# Neural-network predictions for real and hypothetical materials (not first-principles results)

W3Mn in No. 25
functional: ML-DFT (r2SCAN)
lead of parallel spins over the best other order: -33 meV per magnetic atom

Ac3InO6 in No. 1
functional: ML-DFT (r2SCAN)
largest longitudinal d: 5 pC/N

Ra4Np2Ni5Au6O24 in No. 91, at 300 K
functional: ML-r2SCAN+U
lattice thermal diffusivity: 1.0 mm²/s

K2Ba2SrN4O16 in No. 125
functional: ML-DFT (r2SCAN)
minimum lattice thermal conductivity: 0.79 W/(m K)

ScAuZn in No. 62
functional: ML-DFT (r2SCAN)
interband ε2 (1.5 eV): 22

Y2Zn3In4Ga3Ni4 in P4mm
functional: ML-DFT (r2SCAN)
interband ε2 (0.75 eV): 42

Zr4C2O in C2/m
functional: ML-DFT (r2SCAN)
mean sound speed: 4.5 km/s

TiB(210)/Co(0001) interface
functional: ML-r2SCAN+rVV10
remark: this method failed a lab check
work of adhesion (at most twice the metal's surface energy): 4.4 J/m²